Machine-learning estimates, not calculations

Calculations on Fd-3m LaNi2(111) on P4/mbm Ta3B2(110) with surrogate r2SCAN+rVV10 yield a work of separation of 3.5 J/m².

With surrogate r2SCAN+rVV10, we obtain for an α2-Ti3Al(20-21)/hexagonal Cd(0001) junction a work of separation of 2.41 J/m².

With surrogate r2SCAN+rVV10, we obtain for P6/mmm YB2(11-20) on I4/mmm HfH2(101) a work of separation of 2.34 J/m².

Calculations on an orthorhombic Sr2Sn(001)/rhombohedral KErS2(10-14) junction with surrogate r2SCAN+rVV10 yield a work of separation of 0.71 J/m².

Calculations on a β-PbF2(111)/monoclinic XeF3(10-1) junction with surrogate r2SCAN+rVV10 yield a work of separation of 0.26 J/m².

Calculations on a zircon-type CaCrO4(101)/tetragonal AlGaAs2(100) [zincblende (110)] junction with surrogate r2SCAN+rVV10 yield a work of separation of 0.91 J/m².

With surrogate r2SCAN+rVV10, we obtain for a hexagonal Ti2AlC(0001)/orthorhombic Mo2C(010) junction a work of separation of 4.83 J/m².

Calculations on a monoclinic As2Se3(010)/tetragonal BaZrN2(001) junction with surrogate r2SCAN+rVV10 yield a work of separation of 0.59 J/m².

With surrogate r2SCAN+rVV10, we obtain for a hexagonal Tc(0001)/hexagonal Mg(10-10) junction a work of separation of 2.71 J/m².

With surrogate r2SCAN+rVV10, we obtain for a hexagonal YB2(10-10)/rhombohedral PtTe(0001) junction a work of separation of 2.03 J/m².

Calculations on a cubic HoTl(110)/rhombohedral ZnSnF6(01-12) junction with surrogate r2SCAN+rVV10 (remark: this method failed a lab check: work of separation) yield a work of separation of 2.77 J/m².

With surrogate r2SCAN+rVV10, we obtain for a hexagonal Mg(10-10)/rhombohedral KLaS2(10-14) junction (remark: this method failed a lab check: work of separation) a work of separation of 0.47 J/m².

Calculations on Ta2B(101) (CuAl2 structure) with a Li(110) overlayer with surrogate r2SCAN+rVV10 (remark: this method has passed no lab check, and failed one on pairs that react) yield a work of separation of 2.31 J/m².

With surrogate r2SCAN+rVV10, we obtain for a hexagonal Tb(0001)/cubic Na2Se(110) junction (remark: this method failed a lab check: work of separation) a work of separation of 0.91 J/m².

With surrogate r2SCAN+rVV10, we obtain for a pyrite-type CuS2(100)/cubic YZn(100) junction a work of separation of 4.99 J/m².

Calculations on an α-MoB(001)/pyrite-type RuSe2(100) junction with surrogate r2SCAN+rVV10 (remark: this method failed a lab check: work of separation) yield a work of separation of 1.86 J/m².

With surrogate r2SCAN+rVV10, we obtain for a cubic VN(100)/monoclinic Al2O3(100) junction (remark: this method failed a lab check: work of separation) a work of separation of 2.03 J/m².

Calculations on a fcc Pd(110)/anti-ThCr2Si2-type Gd2BiO2(001) junction with surrogate r2SCAN+rVV10 yield a work of separation of 3.81 J/m².